Estimated by a model fitted to DFT

Within surrogate r2SCAN+rVV10, MoGe2(100) grown on KCl(100) (remark: this method failed a lab check: work of separation) is found to have a work of separation of 0.3 J/m².
Within surrogate r2SCAN+rVV10, RuO2(100) grown on TmIn3(110) is found to have a work of separation of 3.2 J/m².
Re(0001) grown on CaGeN2(110) was studied in surrogate r2SCAN+rVV10 (remark: this method failed a lab check: work of separation), where its work of separation equals 2.4 J/m².
Zr5Si3(10-10) grown on LaRh(010) was studied in surrogate r2SCAN+rVV10, where its work of separation equals 2.4 J/m².
Within surrogate r2SCAN+rVV10, Ba3SnO(100) grown on Ge(100) (remark: this method failed a lab check: work of separation) is found to have a work of separation of 1.7 J/m².
Within surrogate r2SCAN+rVV10, FeSi-type CoSi(001) covered by AgMg(110) (remark: this method has passed no lab check, and failed one on pairs that react) is found to have a work of separation of 2.4 J/m².
AlInAs2(001) [zincblende (100)] grown on ZnSe(110) was studied in surrogate r2SCAN+rVV10, where its work of separation equals 0.5 J/m².
Pd3B(001) grown on FeSi(110) was studied in surrogate r2SCAN+rVV10 (remark: this method failed a lab check: work of separation), where its work of separation equals 3.5 J/m².
Fm-3m ScS(100) on Pm-3m MgAu(110) was studied in surrogate r2SCAN+rVV10, where its work of separation equals 1 J/m².
Within surrogate r2SCAN+rVV10, Fm-3m ZrC(100) on Pnma SrCO3(101) (remark: this method failed a lab check: work of separation) is found to have a work of separation of 0.7 J/m².
Within surrogate r2SCAN+rVV10, Ni3Ge(110) grown on CaO(100) (remark: this method failed a lab check: work of separation) is found to have a work of separation of 2 J/m².
Within surrogate r2SCAN+rVV10, Nb5Se4(110) grown on Bi12SiO20(110) (remark: this method failed a lab check: work of separation) is found to have a work of separation of 1 J/m².
W2C(010) grown on Ag4SiO4(110) was studied in surrogate r2SCAN+rVV10 (remark: this method failed a lab check: work of separation), where its work of separation equals 2.9 J/m².
Within surrogate r2SCAN+rVV10, SnSe(111) [Cmcm] grown on ZnTe(110) is found to have a work of separation of 0.4 J/m².
Within surrogate r2SCAN+rVV10, YSb(100) grown on RbLaS2(10-14) (remark: this method failed a lab check: work of separation) is found to have a work of separation of 1 J/m².
Within surrogate r2SCAN+rVV10, cubic La(100) grown on Ni2Ge(001) is found to have a work of separation of 3.5 J/m².
Pm-3m TmIn3(110) on Pnma Ca3SiO(100) was studied in surrogate r2SCAN+rVV10 (remark: this method failed a lab check: work of separation), where its work of separation equals 1.6 J/m².
TiTc(110) grown on CaO(100) was studied in surrogate r2SCAN+rVV10 (remark: this method failed a lab check: work of separation), where its work of separation equals 1 J/m².
ZrMo2(100) grown on SrSn2As2(0001) was studied in surrogate r2SCAN+rVV10, where its work of separation equals 2.3 J/m².
Fm-3m Co2MnGe(110) on Pm-3m NdCd(110) was studied in surrogate r2SCAN+rVV10, where its work of separation equals 3 J/m².
YSe(100) grown on CuBr(110) was studied in surrogate r2SCAN+rVV10 (remark: this method failed a lab check: work of separation), where its work of separation equals 0.5 J/m².
Fm-3m CdF2(111) on I4/mmm K2MgH4(001) was studied in surrogate r2SCAN+rVV10, where its work of separation equals 0.5 J/m².
Within surrogate r2SCAN+rVV10, CoGa(110) grown on Co2Si(001) is found to have a work of separation of 3.3 J/m².
Within surrogate r2SCAN+rVV10, ScGe(111) grown on NbRu(110) is found to have a work of separation of 3.6 J/m².